Estimates, from a fitted model

For each compound: ML-estimated lattice part of the thermal conductivity [W m⁻¹ K⁻¹]; ML-estimated mean atomic volume [Å³]
Ag₅Ca₃Mg₂P₃Sb₂: 1.28, 20.9
As₂Pt₀.₉₇Rh₀.₀₃: 17.2, 17.67
As₂BeSi: 78, 18.75
Cd₀.₇₉₁₅Sb₀.₀₂₂₂Se₀.₉₈₈₄Hg₀.₁₉₇₉: 1.12, 28.2
AlFe₂Nb: 22.0, 12.96
Ag₄Bi₇Se₁₂: 0.56, 26.2
LuNi0.9Co0.1Sb: 4.02, 20.0
TiFe₁.₃₃Sb₀.₉₅P₀.₀₅ (F4̄3m, No. 216): 7.5, 15.70
Bi₄LiP₃S₁₄: 0.80, 23.5
Al₀.₆₄Ga₀.₃₆As (F4̄3m, No. 216): 29.7, 22.7
Sr₀.₇₅₂Ca₀.₁₈₈Fe₄Sb₁₂.₀₈ (Im3̄, No. 204): 1.57, 22.7
Ag₄AlAs₃Eu: 0.86, 20.5
BaLiSe₃Tb: 1.92, 26.6
AgBa₂GaTe₄: 0.460, 33.4
ZrCo0.87Ir0.13Sb: 9.8, 18.75
AsNi₂Te₂: 4.08, 19.50
Cs₂GeHgTe₄: 0.296, 39.1
GeOS (F4̄3m, No. 216): 7.4, 20.1
Ca1.27Tb2.73Bi3: 2.37, 30.7
Ca₅In₂Sb₅.₇₆Se₀.₂₄: 0.93, 29.9
CeF₁₂Pd₄: 2.37, 13.89
YbCrAs3: 3.38, 18.99
Zn3TeS2: 11.2, 22.3
Al3V2: 14.3, 14.68
B₄RbS₂: 7.7, 15.48
Na₁₃P₃S₁₅Zn₄: 0.84, 21.4
BiOYb: 2.75, 21.5
CeSb₂Sr: 1.75, 32.5
YGa₁.₂₈Al₀.₇₂: 6.6, 21.1
Ca₀.₉₈Fe₄As₀.₅Sb₁₁.₅₈ (Im3̄, No. 204): 1.56, 22.2
GeMnPt₂: 2.67, 14.91